MgHg10TcTe4S8 (P1)
functional: ML-r2SCAN+rVV10
Drude plasma energy ħΩ_p: 0.47 eV

Ba2Ca8NiAg2Au3 (Pm)
functional: ML-r2SCAN
Drude plasma energy ħΩ_p: 2.35 eV

Cu4Au (Immm)
functional: ML-r2SCAN
Drude plasma energy ħΩ_p: 7.95 eV

Sr2Ag4Zn3 (Fmmm)
functional: ML-r2SCAN
Drude plasma energy ħΩ_p: 4.94 eV

ZrBiAu4 (F-43m)
functional: ML-r2SCAN
Drude plasma energy ħΩ_p: 3.50 eV

Nb3NiRu2 (Cmmm)
functional: ML-r2SCAN
Drude plasma energy ħΩ_p: 3.76 eV

Ba4Mg3Zn2 (C2/m)
functional: ML-r2SCAN
Drude plasma energy ħΩ_p: 2.33 eV

Y2Sc2CuPd (R-3)
functional: ML-r2SCAN
Drude plasma energy ħΩ_p: 2.01 eV